According to ML-r2SCAN meta-GGA, Mg₇Y₈NiF₄₀ in P1̄, no. 2 has an estimated band gap E_g of 3.58 eV.
According to ML-r2SCAN meta-GGA, SnFe₅B₃ in P6̄2m, no. 189 has an estimated band gap E_g of 0.00 eV.
At the ML-r2SCAN meta-GGA level, Rb₄Na₂Ag₂Se₁₂S in P1̄, no. 2 shows an estimated band gap E_g of 1.11 eV.
At the ML-r2SCAN meta-GGA level, Y₆Hf₂₁N₂₆ in Fm3̄m, no. 225 shows an estimated band gap E_g of 0.00 eV.